Machine-learning estimates (not simulated directly):

AgZn₂Te₂ in C2/c by ML-r2SCAN+rVV10 → ε″ (interband, 0.75 eV) 5.6
NiRh2 in Fd-3m by ML-r²SCAN → ε″ (interband, 0.75 eV) 101